Estimates for ideal, clean interfaces

compound & method & remark & work of separation [J/m²] \\
\hline
P-62m TaN(10-10) on Fm-3m NdSe(100) & ML-r2SCAN+rVV10 & - & 2.52 \\
cubic RbH(100)/InSe(0001) [P63/mmc] stack & ML-r2SCAN+rVV10 & - & 0.24 \\
Hf(0001) on LaOCl(001) (matlockite structure) & ML-r2SCAN+rVV10 & this method failed a lab check: a work of adhesion's change between two substrates & 0.8 \\
cubic TiW(100) [bcc (100)]/rhombohedral NaRhO2(10-14) stack & ML-r2SCAN+rVV10 & this method failed a lab check: work of separation & 4.41 \\
hexagonal Hf(10-10)/wurtz-stannite Cu2CdSiS4(010) stack & ML-r2SCAN+rVV10 & this method failed a lab check: work of separation & 2.12 \\
bcc Cr(100)/delafossite PtCoO2(0001) stack & ML-r2SCAN+rVV10 & - & 5.8 \\
Ba(110) bonded to CaO(001) (rock salt type) & ML-r2SCAN+rVV10 & this method failed a lab check: a work of adhesion's change between two substrates & 0.42 \\
cubic BaO(100)/zinc-blende ZnTe(100) stack & ML-r2SCAN+rVV10 & - & 0.73 \\
fcc Cu(100)/rutile RuO2(100) stack & ML-r2SCAN+rVV10 & - & 1.99 \\
FeB-type ZrGe(001)/zinc-blende ZnTe(110) stack & ML-r2SCAN+rVV10 & this method failed a lab check: work of separation & 0.77 \\
tetragonal TiAl(001)/cubic BaMoO3(110) stack & ML-r2SCAN+rVV10 & - & 3.37 \\
tetragonal Ga2AsP(100) [zincblende (110)]/cubic SnTe(110) stack & ML-r2SCAN+rVV10 & - & 0.47 \\
cubic NiAl(110)/cubic AlP(110) stack & ML-r2SCAN+rVV10 & this method failed a lab check: work of separation & 1.53 \\
cubic Co2MnSi(111)/cubic V3Sn(110) stack & ML-r2SCAN+rVV10 & - & 5.54 \\
Re(0001) bonded to TiN(001) (rock salt type) & ML-r2SCAN+rVV10 & this method has passed no lab check, and failed one on pairs that react & 2.41 \\
I4/mmm CaO2(001) on P41212 TeO2(101) & ML-r2SCAN+rVV10 & - & 0.67 \\